| formula | symmetry | system | method | ionization potential [eV] |
|---|---|---|---|---|
| Fr2AgYBr6 | I4/m | (100) surface | ML-DFT (r2SCAN) | 6.3 |
| CrLi2O2 | Immm | (010)-oriented surface | ML-r2SCAN+U | 3.3 |
| Sb2SiTe4 | R-3m | (01-15)-oriented surface | ML-r2SCAN+rVV10 | 4.6 |
| Ta2Mg4O9 | P-3c1 | (11-23)-oriented surface | ML-DFT (r2SCAN) | 6.6 |
| LiTaO3 (lithium metatantalate) | C2/m | (20-1)-oriented surface | ML-r2SCAN+U | 7.1 |
| ordered BeAs0.5P0.5 | P2_12_12_1 | (010)-oriented surface | ML-DFT (r2SCAN) | 5.1 |
| GaZn2GeSiAs5 | C222_1 | (021)-oriented surface | ML-r2SCAN+rVV10 | 5.1 |
| ZnHg2TeS2 | Cmc2_1 | (100)-oriented surface | ML-r2SCAN+rVV10 | 5.6 |
| KCl (muriate of potash) | I-42m | (001)-oriented surface | ML-r2SCAN+rVV10 | 6.5 |
| MoCa3O6 | P2_1/c | (112)-oriented surface | ML-r2SCAN+rVV10 | 5.7 |
| Zn5Cl2O12 | P312 | (0001)-oriented surface | ML-DFT (r2SCAN) | 7.3 |
| NbTa2N5 | P2_1/c | (100)-oriented surface | ML-DFT (r2SCAN) | 6.1 |
| NaB6N | Amm2 | (111)-oriented surface | ML-r2SCAN+rVV10 | 4.4 |
| CaZr(BO3)2 | R-3c | (0001) surface | ML-DFT (r2SCAN) | 5.0 |
| La2O3 (lanthanum(III) oxide) | C2/c | (10-1)-oriented surface | ML-r2SCAN+rVV10 | 5.0 |
| Mn4GeO5 | C2/m | (001)-oriented surface | ML-DFT (r2SCAN) | 4.4 |